Compound	Symmetry	Theory	Plasma frequency [eV]
Y2NbRu3	Cmmm	ML-r2SCAN	4.73
NbW₂Ni₈	C2/m	ML-r2SCAN	2.72
HfZrCo₄	F-43m	ML-r2SCAN	3.23
ScAl₂Au₁₀	Fmmm	ML-r2SCAN	4.89
Ir₄V	I4/mmm	ML-r2SCAN	6.07
CrCo8	I4/mmm	ML-r2SCAN	5.13
Ba₂Pd₄InGe₃	P4/nmm	ML-r2SCAN	4.22
BaRhBiAs	P4/nmm	ML-r2SCAN+rVV10	4.74
BaLaNi₂P₂	R3	ML-r2SCAN+rVV10	2.19
Sc₄PtAu₂Zn	R-3m	ML-r2SCAN	4.46
Au₆In₂Sn	C2/m	ML-r2SCAN	6.33
Ti₃Nb₃In₂SnB₉	Pm	ML-r2SCAN	3.34
Ti2Zn4InGe	P-1	ML-r2SCAN	3.38
Co₂ZrSn	C2/m	ML-r2SCAN	2.12
Mg₃Co₂Ga₄	C2/m	ML-r2SCAN	2.78
AgZr₂Zn₃	C2	ML-r2SCAN	3.02